Estimates, from a fitted model

Columns: ML-estimated highest optical phonon frequency [cm⁻¹]; ML-estimated bulk modulus K [GPa]; ML-estimated volume per atom [Å³ per atom]; ML-estimated formation enthalpy [eV/atom]
Tl0.4Ag1.6MnGeSe4, 293 42.2 25.4 -0.42
Mg11Ti2N10, 732 121 11.82 -1.12
Ca2NiMoO6, 802 148 11.38 -2.51
AsHMg2O5, 2256 85 10.56 -2.26
Li0.25Tl0.75Br, 144 18.3 31.6 -1.09
TiFeS3, 386 62 17.42 -1.11
Cs2NaY0.97Cr0.03Cl6, 284 20.7 30.7 -2.47
Cu0.95Pd0.05Te2I, 180 25.9 31.4 -0.17
SiC0.995Sb0.005, 878 220 10.37 -0.36
Cd(CS)2, 1517 25.3 19.06 0.03
Yb0.4In0.2Bi0.4Te0.7O0.3 (#225), 315 46.4 27.1 -1.25
Pt3O, 420 226 13.77 -0.11
Rb2NaSc0.99Sb0.01Br6, 240 17.0 33.4 -2.02
SrIn2Ag8O8, 567 87 15.65 -0.92
Mn0.98Zn0.02Fe2O4, 626 160 10.92 -1.83
ClSb(SO4)2, 1305 21.0 15.09 -1.37
Zr0.16SiSn0.84O4, 1024 141 12.37 -2.67
EuFe3(BO3)4, 1325 165 9.88 -2.44
K4Al4Ge19, 338 49.0 23.8 -0.14
Cs2La2Cl6, 232 24.2 33.9 -2.37
NbReTe4, 256 40.5 25.8 -0.33
BeSr2SnFe4As6, 419 67 19.20 -0.53
FeK2LiO15Si6, 1204 60 13.68 -2.86
Ca0.96Sr0.04H2AlClO3, 2636 54 12.17 -2.46
Y4Mg2Ge3Te10, 242 40.6 29.2 -1.07
Na3VO4, 860 47.4 13.60 -2.31
Hf8B11, 767 227 11.40 -0.98
Na2ZrO3, 568 82 12.64 -2.88
BrSTl, 370 19.5 29.3 -0.48
CaIr0.45Pt0.55O3, 675 168 11.34 -1.88
Ba2AlFeH9, 1772 40.0 12.13 -0.45
Hf2CrB2, 674 211 12.56 -0.72